Estimates for ideal, clean interfaces

[ML-predicted r2SCAN+rVV10] film of tin(110) on LaRh(010): work of separation = 2.06 J/m²